# Machine-learning estimates for real and hypothetical materials (not first-principles results)

* Ge–As–S glass (15 at.% Ge, 53 at.% As and 32 at.% S): ML-r2SCAN+D3 (remark: a learned potential made the glass) formation energy -0.02 eV/atom
* Cs<sub>3</sub>Cr<sub>2</sub>Br<sub>9</sub> [P-1]: ML-r2SCAN+U+rVV10 (remark: without LO-TO splitting) highest zone-center phonon 275 cm-1